- ScSnSbS5 [Pnma, orthorhombic]: ML-r2SCAN and r2SCAN+rVV10 low-frequency dielectric constant 25.7
- Cu2FeAlO4 [P-3m1]: ML-r2SCAN+U and HSE06 low-frequency dielectric constant 11.1
- LiPaSeS2 [P2_1/m, monoclinic]: ML-r2SCAN and r2SCAN+rVV10 low-frequency dielectric constant 19.9
- La2Cu4Si3Te8S2 [P2_13, cubic]: ML-HSEsol low-frequency dielectric constant 13.7
- Sr2VCl6 [P2_1/c, monoclinic]: ML-r2SCAN low-frequency dielectric constant 6.9
- MgMnSi2O6 [C2/c, monoclinic]: ML-r2SCAN+U, with HSE06's ε∞ low-frequency dielectric constant 7.6
- Ga4SnO7 [Pmn2_1, orthorhombic]: ML-r2SCAN low-frequency dielectric constant 8.9
- Ba3S4 [C2/m, monoclinic]: ML-r2SCAN and r2SCAN+rVV10 low-frequency dielectric constant 12.0